Surrogate-model predictions

With surrogate HSE06, we obtain for the Mn_Ga-O_As pair in cubic GaAs a binding energy (attraction positive) for Mn_Ga(-1) + O_As(-1) → Mn_Ga–O_As(-2) of 0.36 eV.

With surrogate HSE06, we obtain for Be on Ga's site next to Mo on Ga's site in β-Ga2O3 (remark: shallow levels aren't counted) a ε(+1/0) − E_V of 2.48 eV.

Calculations on Na at a site normally held by Zn next to a single Be interstitial in zinc-blende ZnS (space group F-43m) with ML-estimated HSE06 yield a binding energy (positive if they attract) (Fermi level at the conduction band's bottom) of 0.29 eV.

Calculations on O on interstitial sites [-2] in C (space group Fd-3m) (diamond-cubic) with ML-estimated r2SCAN yield a rate-limiting migration barrier of 2.39 eV.

With surrogate HSE06, we obtain for a lithium atom occupying an indium site next to tantalum at an indium site in bixbyite In2O3 (space group Ia-3) (remark: shallow levels aren't counted) a transition level for +2/+1 relative to the VBM of 0.3 eV.

With surrogate HSE06, we obtain for Mg substituting for Hf in the first coordination shell of the Lu_Hf substitutional defect in m-HfO2 a binding energy (positive if they attract) (Fermi level at the conduction band's bottom) of -0.33 eV.

Calculations on substitutional I on the N sublattice beside As substituting for Al in wurtzite AlN with ML-HSE06 yield a E_B (neutral) of 2.4 eV.

Calculations on vacancy-assisted Ca on Zr sites (with V_Zr), q = -6 in monoclinic ZrO2 with ML-estimated HSE06 yield a long-range migration barrier of 2.48 eV.